Values estimated by a neural network (not calculations).

With ML-r²SCAN shifted to the HSE06 gap, we obtain for KGdO2 [No. 166] a lowest photon energy with direct absorption coefficient α_dir ≥ 10 μm⁻¹ of 5.8 eV.

With ML-r²SCAN+rVV10 shifted to the HSE06 gap, we obtain for C8H8ClNO6 [No. 2] a lowest photon energy with direct absorption coefficient α_dir ≥ 10 μm⁻¹ of 4.2 eV.

Calculations on Ra6ZrO8 [No. 225] with ML-r²SCAN shifted to the HSE06 gap yield a lowest photon energy with direct absorption coefficient α_dir ≥ 10 μm⁻¹ of 4.9 eV.

With ML-r²SCAN shifted to the HSE06 gap, we obtain for Rb5Hf2F13 [No. 12] a lowest photon energy with direct absorption coefficient α_dir ≥ 10 μm⁻¹ of 9.7 eV.

With ML-r²SCAN+rVV10 shifted to the HSE06 gap, we obtain for Cs3Be2PaTe6 [No. 7] a lowest photon energy with direct absorption coefficient α_dir ≥ 10 μm⁻¹ of 2.4 eV.

With ML-r²SCAN+rVV10 shifted to the HSE06 gap, we obtain for C6H4ClNO [No. 14] a lowest photon energy with direct absorption coefficient α_dir ≥ 10 μm⁻¹ of 3.9 eV.

Calculations on K2IrTeO6 [No. 146] with ML-r²SCAN shifted to the HSE06 gap yield a lowest photon energy with direct absorption coefficient α_dir ≥ 10 μm⁻¹ of 2.1 eV.

Calculations on Cs2RuBr2Cl4 [No. 69] with ML-r²SCAN+rVV10 shifted to the HSE06 gap yield a lowest photon energy with direct absorption coefficient α_dir ≥ 10 μm⁻¹ of 2.8 eV.